Approximate values from a learned model for possibly hypothetical materials (not simulated directly)

Q: What does an ML model of a dielectric-dependent hybrid + SOC give for a β-AlIn0.5Ga0.5O3/β-Al0.75Ga1.25O3 heterostructure, strained to β-AlIn0.5Ga0.5O3 (010) (remark: this method failed a lab check)?
A: The hole barrier from β-AlIn0.5Ga0.5O3 into β-Al0.75Ga1.25O3 is -0.12 eV.

Task: estimate the ML-r2SCAN result for In2Hg5S8 [#5].
Answer: formation energy -0.40 eV per atom

Q: What does ML-r²SCAN+rVV10 give for In2Al8Mg3Si3N16 [#6] (temperature: 300)?
A: The isotopically pure average lattice thermal conductivity at 300 K (r2SCAN, BTE) is 59 W m-1 K-1.

Task: estimate the ML-r2SCAN result for PtBi3Zr2Er3O10F10 [#2].
Answer: formation energy -3.10 eV per atom